{"formula": "YSc3Mg2", "sg": "P4/mmm", "case": "(103) surface", "xc": "ML-r2SCAN", "surface energy [J/m²]": 1.09}
{"formula": "Ag₂HgGeBi₆S₁₁O₃", "sg": "R3", "xc": "ML-r²SCAN and r²SCAN+rVV10", "static dielectric constant": 41.5}
{"formula": "PbZr0.75Sn0.25O3/KTaO3 on SrSnO3(001)", "xc": "an ML model of a dielectric-dependent hybrid + spin-orbit coupling", "remark": "this method failed a lab check", "hole barrier from the first layer into the second [eV]": 0.79}
{"formula": "ML palladium diselenide contacted by PtTe", "xc": "ML-r²SCAN+rVV10", "unrelaxed work of separation [J/m²]": 0.32}
{"formula": "In0.1875Al0.0625Ga0.75As/Ge on GaAs(001)", "xc": "ML-HSE06 + spin-orbit coupling", "remark": "this method failed a lab check", "hole barrier from the first layer into the second [eV]": -0.51}
{"formula": "Zn2Pt", "sg": "Immm", "xc": "ML-HSE06", "predicted band gap [eV]": 0.00}
{"formula": "YWN₃", "sg": "R3c", "xc": "an ML model of an optimally tuned hybrid with spin-orbit coupling", "predicted band gap [eV]": 2.05}
{"formula": "SrNi₃Ga₂", "sg": "P4̄2m", "xc": "ML-r2SCAN", "predicted band gap [eV]": 0.00}
{"formula": "Al₂Be₂O₅–SiGe interface", "xc": "ML-r²SCAN with hybrid band edges", "remark": "a learned potential made the glass; this method failed a lab check", "electron barrier [eV]": 2.64}
{"formula": "BiGaO₃", "sg": "P2₁/c", "xc": "ML-r²SCAN+U and HSE06", "electronic permittivity": 4.37}
{"formula": "zinc(0001)/Ti-ended 211 MAX-structured Ti₂SC(0001)", "xc": "ML-r²SCAN+rVV10", "remark": "this method failed a lab check", "work of separation [J/m²]": 3.41}
{"formula": "CoTaS₃", "sg": "C2/m", "xc": "ML-HSE06 with spin-orbit coupling where it matters, over all directions", "electron effective mass [electron masses]": 0.86}
{"formula": "Au₆Zn₂In (100) surface", "sg": "C2/m", "xc": "ML-r2SCAN", "work function [eV]": 4.57}
{"formula": "C₃BN₄", "sg": "P2₁2₁2₁", "case": "native C interstitial (Cᵢ)", "xc": "ML-HSE06", "remark": "further charges may be stable", "transition level above valence band (+1/0) [eV]": 1.62}
{"formula": "zinc monoselenide", "sg": "P3m1", "case": "F atom occupying a Se lattice site (FSe), in the growth that favours it most", "xc": "ML-r²SCAN with HSE06 band edges", "remark": "further charges may be stable", "formation energy with Fermi level in mid gap [eV]": 1.11}
{"formula": "Ir₂H₉GaP₂", "sg": "Cc", "xc": "ML-r²SCAN+rVV10", "hole mass [m_e]": 1.58}
{"formula": "holmium nitride (100) covered by tantalum oxynitride (100)", "xc": "ML-r²SCAN+rVV10 with HSE06 band edges", "remark": "4f levels left out", "valence offset (film less substrate) [eV]": -2.64}
{"formula": "a-Ta–Bi–Ti–Hf–O (16.9 at.% Ta, 8.6 at.% Bi, 3.5 at.% Ti, 2.9 at.% Hf and 68.1 at.% O)", "xc": "ML-r2SCAN", "remark": "a learned potential made the glass", "static dielectric constant": 22.9}
{"formula": "Bi₂SeSI₂", "sg": "Pm", "xc": "ML-r²SCAN+rVV10", "electron effective mass [electron masses]": 0.33}
{"formula": "Hf₃Tc₂Pd", "sg": "P4/mmm", "xc": "ML-r2SCAN", "phonon-limited resistivity at 300 K [μΩ cm]": 13.3}
{"formula": "Y₃Nb₂In₃O₁₄", "sg": "P2₁", "xc": "ML-r2SCAN", "predicted band gap [eV]": 3.37}
{"formula": "ML tin monoxide contacted by rhodium(110)", "xc": "ML-r²SCAN+rVV10 with HSE06 band edges", "remark": "this method failed a lab check", "electron barrier [eV]": 2.12}
{"formula": "Ca2GeO4", "sg": "Pnma", "case": "Al on Ge's site", "xc": "ML-r²SCAN with HSE06 band edges", "remark": "further charges may be stable", "transition level above valence band (0/-1) [eV]": 1.96}
{"formula": "calcium sulfhydrate", "sg": "Pnnm", "case": "Ca-on-S antisite (CaS), in the growth that favours it most", "xc": "ML-r²SCAN+rVV10 with HSE06 band edges", "remark": "further charges may be stable", "formation energy with Fermi level in mid gap [eV]": 3.96}
{"formula": "elemental manganese", "sg": "P4₁32", "case": "antimony dissolved at low concentration", "xc": "ML-r2SCAN", "heat of solution from its element [eV]": -0.15}
{"formula": "zinc orthosilicate", "sg": "Pnma", "case": "Sn atom occupying a Si lattice site (SnSi)", "xc": "ML-r²SCAN with HSE06 band edges", "remark": "further charges may be stable", "transition level above valence band (+1/0) [eV]": 0.90}
{"formula": "K₃Nd₃Y₂CdTe₁₀ (111) surface", "sg": "P23", "xc": "ML-r²SCAN+rVV10", "surface energy [J/m²]": 0.55}
{"formula": "Dy₂Fe₂Te", "sg": "P6₃/mmc", "xc": "ML-r2SCAN", "shear modulus [GPa]": 40.6}
{"formula": "LiHfTiAgN₂O₂", "sg": "C2/m", "xc": "ML-r2SCAN", "predicted band gap [eV]": 1.29}
{"formula": "Sr₂ScGeP₂Pd₇", "sg": "Pmn2₁", "xc": "ML-r2SCAN", "predicted band gap [eV]": 0.00}
{"formula": "Pt-doped Al at 900 K", "xc": "ML-r2SCAN", "free energy of segregation to grain boundaries [eV]": -0.55}
{"formula": "a-GaGeS (atomic ratio Ga:Ge:S = 19:26:55)", "xc": "ML-HSE06", "remark": "a learned potential made the glass", "predicted gap without tail states [eV]": 2.48}